ML estimates for known or invented materials (not first-principles results)

At the ML-r²SCAN+rVV10 with HSE06 band edges level, R-3m KSmS2(0001) deposited on Pnma YCuS2(001), fit 3 (remark: 4f levels left out) shows a valence offset (film less substrate) of 2.2 eV.
At the ML-r²SCAN+rVV10 level, the PtTe2/monolayer ZrSe2 contact shows a unrelaxed work of separation of 0.3 J/m².
At the ML-HSE06 + SOC level, AlAs0.8125Sb0.1875/In0.1875Al0.8125As0.1875Sb0.8125 on GaAs(001) (remark: this method failed a lab check) shows a hole barrier from the first layer into the second of -0.9 eV.
According to ML-HSE06 + SOC, In0.8125Al0.125Ga0.0625Sb/InSb on In0.5625Al0.4375Sb(001) (remark: this method failed a lab check) has an electron barrier from the first layer into the second of -0.1 eV.
At the ML-r²SCAN+rVV10 with HSE06 band edges level, Ia-3 Dy2O3(110) deposited on I4/mmm PbF4(001) (remark: 4f levels left out) shows a valence offset (film less substrate) of 2.7 eV.
According to ML-r²SCAN+rVV10, BaPbHgO2I2 (Cm) (remark: without LO-TO splitting) has a highest zone-center phonon frequency of 552 cm⁻¹.
At the ML-r²SCAN+U level, Cu2MoO4 (Ibam) (remark: without LO-TO splitting) shows a highest zone-center phonon frequency of 871 cm⁻¹.
At the ML-r²SCAN and r²SCAN+rVV10 level, CsCuUSe3 (Cmcm) shows a static dielectric constant of 12.
According to ML-r²SCAN+rVV10 with HSE06 band edges, Pnma PbBi2S4(001) covered by I4_1/amd Mo2N(100) (remark: this method failed a lab check) has an electron barrier of -0.3 eV.
At the ML-r²SCAN+rVV10 level, La2O3/Y2O3-doped HfO2 glass (6.7 mol% La2O3 and 5.6 mol% Y2O3) (remark: a learned potential made the glass) shows a formation energy of -3.8 eV/atom.
According to ML-r²SCAN, a film of TaTi on amorphous Al2O3, with 4.5 interfacial O atoms per nm² (remark: a learned potential made the glass; this method failed a lab check) has an effective work function of 3.9 eV.
According to ML-r²SCAN+rVV10, a (111)-oriented SrY2Te2Se2 surface (P2/m) (from the bulk band edges) has an ionization potential of 5.1 eV.
At the ML-r²SCAN+rVV10, quasi-harmonic to first order level, Al4V3 (I4/mmm) shows a mean linear thermal expansion at 300 K by r2SCAN of 10 10⁻⁶/K.
At the ML-r²SCAN level, La4N2Se2Te (C2/m) shows a hole mass of 0.8 m_e.
According to ML-r²SCAN with hybrid band edges, amorphous Si0.9Al0.1O1.19N0.51 on GaN (remark: a learned potential made the glass; this method failed a lab check) has an electron barrier of 3.4 eV.
According to ML-HSE, Sb_Sn in Ag2BeSnS4 (I-4) (remark: further charges may be stable) has a transition level above valence band (0/-1) of 1.6 eV.